# A fitted model's guesses for materials that may not exist (not calculations)

With ML-r2SCAN, we obtain for NaYbS2 in R-3m a plasma energy of 0.88 eV.
With ML-r2SCAN+rVV10, we obtain for Lu₆NbTe₃Ir₂ in P3̄m1, trigonal a bulk elastic modulus of 87 GPa.